Within ML-r2SCAN meta-GGA, Mg32In3Cu21IrPd7S14 (P4/nmm) is found to have a ρλ along the worst axis of 106 ×10⁻¹⁶ Ω m².
K$_{2}$Ba$_{2}$Cu$_{3}$Ag$_{2}$Pt$_{3}$ (P-6m2) was studied in ML-r2SCAN meta-GGA, where its ρλ along the worst axis equals 85 ×10⁻¹⁶ Ω m².
CaCrPdSb$_{2}$ (C2/m) was studied in ML-r2SCAN meta-GGA, where its ρλ along the worst axis equals 61 ×10⁻¹⁶ Ω m².
Pd6Ag3Sn (P-3) was studied in ML-r2SCAN meta-GGA, where its ρλ along the worst axis equals 18.4 ×10⁻¹⁶ Ω m².
Y4SiPTe2 (P2/m) was studied in ML-r²SCAN+rVV10, where its ρλ along the worst axis equals 35.5 ×10⁻¹⁶ Ω m².
Y$_{2}$AlMo$_{3}$Ru$_{3}$W (P2$_{1}$/m) was studied in ML-r2SCAN meta-GGA, where its ρλ along the worst axis equals 28.0 ×10⁻¹⁶ Ω m².
Sc$_{14}$Ti$_{5}$AlNi$_{7}$N$_{21}$ (C2) was studied in ML-r2SCAN meta-GGA, where its ρλ along the worst axis equals 134 ×10⁻¹⁶ Ω m².
Within ML-r2SCAN meta-GGA, V2NiRh5 (I4/mmm) is found to have a ρλ along the worst axis of 10.6 ×10⁻¹⁶ Ω m².
La2Y2ZrAl3Ga (P1) was studied in ML-r2SCAN meta-GGA, where its ρλ along the worst axis equals 43.2 ×10⁻¹⁶ Ω m².
Within ML-r2SCAN meta-GGA, Mn$_{3}$Fe$_{4}$ (C2/m) is found to have a ρλ along the worst axis of 31.3 ×10⁻¹⁶ Ω m².
Nb$_{12}$InP$_{3}$ (Pmmm) was studied in ML-r2SCAN meta-GGA, where its ρλ along the worst axis equals 19.2 ×10⁻¹⁶ Ω m².
Zn$_{4}$Au$_{2}$Al$_{3}$ (P-1) was studied in ML-r2SCAN meta-GGA, where its ρλ along the worst axis equals 14.3 ×10⁻¹⁶ Ω m².
Sr$_{4}$Ca$_{2}$Zn (R-3m) was studied in ML-r2SCAN meta-GGA, where its ρλ along the worst axis equals 42.4 ×10⁻¹⁶ Ω m².
Within ML-r2SCAN meta-GGA, PdPt$_{3}$Pb$_{4}$ (P2$_{1}$/m) is found to have a ρλ along the worst axis of 18.5 ×10⁻¹⁶ Ω m².
Within ML-r2SCAN meta-GGA, VAl5Mo4 (P4/mmm) is found to have a ρλ along the worst axis of 25.1 ×10⁻¹⁶ Ω m².
Within ML-r2SCAN meta-GGA, ZrZn$_{4}$Cu$_{7}$RhAu (I-4m2) is found to have a ρλ along the worst axis of 23.9 ×10⁻¹⁶ Ω m².